Estimates, from a fitted model

# ML-estimated band gap [eV]; ML-estimated bulk modulus [GPa]; ML-estimated linear thermal expansion coefficient [10⁻⁶/K]
V2Bi3.2Eu0.8O11 | 2.5, 78, 8.3
Cr2ZnOSe3 | 1.4, 92, 8.9
TmCrO1.2Se1.8 | 0.9, 94, 10.9
Cs0.2K0.8AuCl3 | 1.7, 16.0, 34.6
N2As2ZnO7 | 3.9, 37.9, 13.7
La0.95Gd0.05H2.9 | 1.9, 68, 14.7
Cs0.15Rb0.85SnAsS5 | 2.2, 18.4, 21.6
MnO0.1C1.9Cl2N2 | 4.3, 16.6, 19.3
Cu0.3Ag0.7BS2 | 3.3, 99, 8.1
TiZr6Gd6O23 | 4.4, 168, 8.5
WPb3Al2O9 | 3.5, 73, 8.4
Y1.56Yb0.44Te2S | 1.0, 49.9, 12.2
AgK2O4V | 2.8, 39.3, 23.5
Gd2Cu3W3S15 | 1.6, 40.5, 12.3
CrGd2I2O11 | 2.9, 65, 15.4
K2B4SnC4Cl2 [P21/c] | 2.2, 44.4, 17.0
Li1.941Si1.9B0.1O4.941 | 8.1, 76, 10.3
Cs2KSbBr6 | 2.5, 13.4, 35.0
Ga2MgSe2S2 | 2.9, 42.0, 10.1
LiNb0.9V0.1Y0.0076O3 | 3.5, 116, 14.1
TbP0.25As0.75O4 | 5.8, 139, 5.8
Cs0.7Rb0.3Br | 6.9, 15.5, 45.6
Bi1.37Sb0.63Te2S | 0.30, 41.1, 16.0
Sn0.4Ge0.6PbSe2 | 0.70, 37.3, 14.7
Cs1.4Rb0.6NaYI6 | 3.7, 11.3, 36.2
NaErO3 | 4.3, 83, 16.1
Nd2ZnS4 [I-43d, cubic] | 2.6, 72, 11.6
CeB5ClO11 | 3.5, 56, 9.7
As2P3Se3 [R-3] | 1.8, 15.5, 20.5
Sb2Se1.8Te1.2 | 0.38, 40.7, 15.8
PbS0.54Se0.46 | 0.29, 52, 20.3
Ba3Al3N5 | 2.8, 95, 9.8